Estimated by a model fitted to DFT

With estimated r²SCAN+rVV10, we obtain for a Cu(001) coating on matlockite-structured LaOCl(001) (remark: this method failed a lab check: a work of adhesion's change between two substrates) a work of interfacial separation per unit area of 0.5 J/m^2.
Calculations on a cubic InSb(110)/cubic KMgF3(100) stack with estimated r²SCAN+rVV10 yield an interface separation energy of 0.2 J/m^2.
Calculations on an orthorhombic ZrGe2(010)/tetragonal BaMoO4(001) stack with estimated r²SCAN+rVV10 (remark: this method failed a lab check: work of separation) yield an interface separation energy of 1 J/m^2.
With estimated r²SCAN+rVV10, we obtain for P-3m1 TiTe2(0001) on I4/mcm TiSb2(112) an interface separation energy of 0.5 J/m^2.
With estimated r²SCAN+rVV10, we obtain for Im-3m Li(111) on Cmcm MgTi2O5(001) (remark: this method failed a lab check: work of separation) an interface separation energy of 1.9 J/m^2.
With estimated r²SCAN+rVV10, we obtain for P4/mmm MnAl(201) on Fm-3m Pt(100) an interface separation energy of 5.1 J/m^2.
Calculations on Fm-3m AcH2(110) on R-3c LaAlO3(11-20) with estimated r²SCAN+rVV10 (remark: this method failed a lab check: work of separation) yield an interface separation energy of 1.2 J/m^2.
Calculations on a monoclinic Ni3Sn4(001)/tetragonal MnO2(100) stack with estimated r²SCAN+rVV10 (remark: this method failed a lab check: work of separation) yield an interface separation energy of 1.6 J/m^2.